Estimates, from a fitted model

# ML-estimated highest phonon frequency [meV]; ML-estimated Young modulus [GPa]; ML-estimated Vickers hardness [HV]
SmHoO3, 76.4, 187, 745
PdBBr5, 94.2, 14.3, 129
DyGe0.15Si0.85O3Cl, 121, 134, 639
Tl4Cu7P6O24, 143, 67, 440
SnZrBa2O6, 93.0, 247, 975
Au2PbF8, 76.3, 23.3, 157
ErBaI4, 17.6, 24.2, 86
Co3Si2Se2, 56.2, 171, 745
In4C3, 74.5, 131, 585
Na2NiW2O8 [P-1], 114, 114, 504
AsH3CNaSeF9, 269, 15.8, 99
Ca0.9Yb0.1B6, 164, 206, 2645
ZnC2P2, 206, 43.3, 532
IrMnTm2O6, 81.0, 162, 1103
InHf2SeS, 39.2, 128, 373
AgSi2As3, 54.5, 80, 500
Ta2CoO4, 87.8, 209, 1272
NaCs0.5Rb1.5InF6, 64.8, 50, 171
Sr2Fe0.74Ni0.235Co0.015Te0.9O6, 94.0, 158, 774
MoSeO, 74.4, 112, 627
K2Mg(GeO3)2, 108, 91, 525
Mn2Ba2S2OF2, 52.4, 87, 309
PbRb2Br6, 23.6, 15.4, 62
In2Y3I15, 23.6, 18.7, 90
ZrC0.864N0.096, 73.5, 405, 2619
W0.06Mo0.94O3 [Pnma, orthorhombic], 128, 96, 528
SbAuS, 38.3, 42.7, 195
K4ZnSi2Se6, 60.0, 26.1, 140
CaO2, 111, 138, 465
Ag0.0022Cu0.2178Bi2Se3, 22.6, 43.7, 118
InP0.9Sb0.1, 40.1, 80, 459
RuNbO4, 99.4, 234, 1260